Ce₂NpN₄(100) surface (Pbam, No. 55)
functional: ML-r2SCAN meta-GGA
work function Φ: 3.17 eV

Sr₂BeZrS₅ (Cmc2₁, No. 36)
functional: ML-HSE06 hybrid DFT
estimated electronic band gap: 1.83 eV

CuNi gate electrode on amorphous Al₂O₃
functional: ML-r2SCAN meta-GGA
remark: a learned potential made the glass
work of separation W_sep without relaxation: 1.27 J/m^2

PtSi₃As₂ (P1, No. 1), substitutional tin impurity at the arsenic site
functional: ML-r2SCAN with HSE06 band edges
remark: further charges may be stable
charge-state transition level (0/-) referenced to the VBM: 0.02 eV

CaZn₃Sn₂Se₆Br₂₄ (Cm, No. 8)
functional: ML-HSE06 hybrid DFT
estimated electronic band gap: 2.53 eV

Ca₃La₉Hf₃GaC₄ (P4/mmm, No. 123)
functional: ML-r2SCAN meta-GGA
compression modulus: 48.1 GPa

La₃InO₆ (R3̄, No. 148)
functional: ML-r2SCAN meta-GGA
remark: without LO-TO splitting
ω_max(Γ): 559 cm^-1

LiNi₃O₄ (P1̄, No. 2)
functional: ML-r2SCAN meta-GGA
remark: without LO-TO splitting
ω_max(Γ): 571 cm^-1

BaMg₇Zn₂₄O₃₂ (P1, No. 1)
functional: ML-HSE06 hybrid DFT
estimated electronic band gap: 2.94 eV

LuOCl (R-3m), (10-11) surface, from the bulk band edges
functional: ML-r2SCAN meta-GGA
ionisation energy: 7.77 eV

Ga₀.₃₁₂₅Al₀.₆₈₇₅As/Ge heterojunction grown on In₀.₁₂₅Al₀.₈₇₅P(001)
functional: ML-HSE06 with spin–orbit coupling
remark: this method failed a lab check
valence band offset Ev(Al₀.₆₈₇₅Ga₀.₃₁₂₅As) − Ev(Ge): -1.08 eV

Hf₃As₄ (Fd3̄m, No. 227)
functional: ML-HSE06 hybrid DFT
formation energy per atom: -0.97 eV/atom

InGaP₂(001)/MoAl₅ interface
functional: ML-r2SCAN with HSE06 band edges
remark: this method failed a lab check
Schottky barrier Φn: 0.67 eV

Cs₄AgBiTe (R3m, No. 160), cesium vacancy (V_Cs) diffusion, ion charge: 2, path: the easiest
functional: ML-r2SCAN+rVV10 on a learned potential's paths
E_mig: 0.33 eV

melt-quenched amorphous Al₀.₅₇Si₀.₃₅Lu₀.₀₈O₁.₀₆N₀.₄₁
functional: ML-r2SCAN+rVV10
remark: a learned potential made the glass
energy of formation: -2.58 eV/atom

C5H4N2O7U (P21/c), (100) surface, from the bulk band edges
functional: ML-r2SCAN meta-GGA
ionisation energy: 7.30 eV